# Predictions of a model fitted to DFT

bilayer of AlTe
functional: ML-r2SCAN+rVV10
remark: this method failed a lab check
work of separation: 0.21 J/m²